bilayer ZnTeO3(H2O) was studied in ML-r2SCAN+rVV10 (remark: this method failed a lab check), where its energy per unit area required to separate the layers equals 0.382 J/m².

Within ML-PBEsol+U, triclinic CrTi16V7O40 (chromium titanium vanadium oxide) (#1) (remark: without LO-TO splitting) is found to have a maximum zone-center phonon frequency (no LO-TO splitting) of 728 1/cm.

the interface of NaSbO3 with CaSnxGe1−xO3 (x = 0.5) grown on La0.5Y0.5ScO3(001) was studied in an ML model of a dielectric-dependent hybrid + SOC (remark: this method failed a lab check), where its valence band offset ΔEv (positive if lower in CaSn0.5Ge0.5O3) equals -0.13 eV.

Within ML-PBEsol + SOC, hexagonal intermetallic TiPtGa (#189) is found to have an intrinsic resistivity at 300 K of 111 uOhm cm.

Within ML-DFT (r2SCAN), crystalline YNbC2 on amorphous Al2O3 (remark: a learned potential made the glass; this method failed a lab check) is found to have a metal gate effective work function of 3.69 eV.

Within ML-HSE06 + SOC, the interface of AlxGa1−xP (x = 0.875) with InAs grown on AlAs0.75P0.25(001) (remark: this method failed a lab check) is found to have a valence band offset ΔEv (positive if lower in InAs) of -1.19 eV.

Within ML-DFT (r2SCAN), Nb3Au2 on AlSb(001) is found to have a specific interface energy γi of 0.71 J/m².

Ba5In3HfTa3O18 (P3m1) was studied in ML-DFT (r2SCAN), where its bulk elastic modulus equals 158 GPa.

Within ML-RPBE, the (10-14) face of rhombohedral SrNbO3 (strontium niobium oxide) (#167) is found to have an Ead of H using RPBE of -0.40 eV.

Within ML-r2SCAN, quasi-harmonic to first order, trigonal intermetallic CaLaRh (#156) is found to have a mean linear thermal expansion coefficient at 300 K from r2SCAN of 12.5 ppm/K.

the 6H-SiC (0001)–Gd interface was studied in ML-r2SCAN with HSE06 band edges (remark: this method failed a lab check; 4f levels left out), where its electron Schottky barrier equals 0.87 eV.

Within ML-r2SCAN+rVV10, one gallium and one tellurium atom with their lattice sites swapped in monoclinic Ga(TeO3)Cl (#14) (charge: 0) is found to have an antisite pair formation energy (nearby sites) of 2.57 eV.

rhombohedral HgScAsSe (#160) was studied in ML-r2SCAN+rVV10 (remark: without LO-TO splitting), where its maximum zone-center phonon frequency (no LO-TO splitting) equals 264 1/cm.

Within ML-r2SCAN+rVV10 with HSE06 band edges, the BAs (110)/InNbO4 (11-1) heterojunction is found to have a valence band offset ΔEv (positive if lower in InNbO4) of 3.67 eV.

One silicon and one aluminum atom with their lattice sites swapped in orthorhombic Ca2LaAl4Si4 (calcium lanthanum aluminum silicide) (#71) (charge: 0) was studied in ML-DFT (r2SCAN), where its antisite pair formation energy (nearby sites) equals 0.29 eV.

Within ML-r2SCAN+rVV10, Cu3Mg(OH)6Cl2 (P-3m1) is found to have an enthalpy of formation of -1.22 eV per atom.

orthorhombic ordered Mg2Si1.5Ge1.5Sb9Ir2 (#68) was studied in ML-DFT (r2SCAN), where its shear modulus equals 42.5 GPa.

Interstitial hydrogen in orthorhombic InVO4 (in the growth that favours it most) was studied in ML-r2SCAN with HSE06 band edges (remark: further charges may be stable), where its E_form (EF at midgap) equals 0.08 eV.

Within ML-DFT (r2SCAN), a dilute Ta solute in Pt (Fm-3m) is found to have a solution energy E_sol (elemental solute reference) of -3.84 eV.

Within ML-r2SCAN with HSE06 band edges, the InGaP2 (110)–Mo3Ge interface (remark: this method failed a lab check) is found to have an electron Schottky barrier of 0.78 eV.

Within ML-DFT (r2SCAN), the (0001) face of rhombohedral Sb4Se3 (#166) is found to have a ΔE_NH3* (r2SCAN) of -0.33 eV.

Within ML-r2SCAN+rVV10, Ba3SbP (Cmmm) (at 300 K) is found to have a kL (no isotope scattering) of 0.82 W/m-K.

Within ML-hybrid DFT (HSE06), orthorhombic Zn2RuMo2O8 (zinc ruthenium molybdenum oxide) (#36) is found to have an enthalpy of formation of -1.61 eV per atom.

the BaZnOS (010)/MoSe2 (0001) heterojunction, lattice match 2 was studied in ML-r2SCAN+rVV10 with HSE06 band edges, where its valence band offset ΔEv (positive if lower in MoSe2) equals -0.97 eV.

Within ML-hybrid DFT (HSE06), the (1 0 0) face of triclinic KCrP2O7 (#2) (from the bulk band edges) is found to have an ionisation energy of 7.91 eV.

trigonal BiSc15In32O72 (bismuth scandium indium oxide) (#143) was studied in ML-GW (G0W0 from r2SCAN), where its estimated band gap Eg equals 3.07 eV.

Within ML-r2SCAN+rVV10, trigonal CsErTa6Cl18 (cesium erbium tantalum chloride) (#163) is found to have a hole effective mass mh* of 4.9 mₑ.

Within an ML model of a dielectric-dependent hybrid + SOC, the interface of KNbO3 with NaTaO3 grown on La0.5Bi0.5ScO3(001) (remark: this method failed a lab check) is found to have a conduction band offset ΔEc (positive if lower in KNbO3) of 0.92 eV.

orthorhombic Zn3Lu4S9 (zinc lutetium sulfide) (#55) was studied in ML-DFT (r2SCAN), where its high-frequency relative permittivity equals 5.67.

TbSb (Fm-3m) was studied in ML-DFT (r2SCAN), where its orientation-averaged linear expansion coefficient α(300 K) equals 10.1 ppm/K.

Within ML-r2SCAN+rVV10, LaRu2 (110) on top of hexagonal MoTe2 (0001) (remark: this method failed a lab check) is found to have a work per unit area to separate the interface into two free surfaces of 1.28 J/m².

Within an ML model of a learned potential, glassy Sr–Si–Ti–O–N (23.6 at.% Sr, 16.4 at.% Si, 2.1 at.% Ti, 52 at.% O and 5.8 at.% N) is found to have a mass density ρm of 3.81 g/cm^3.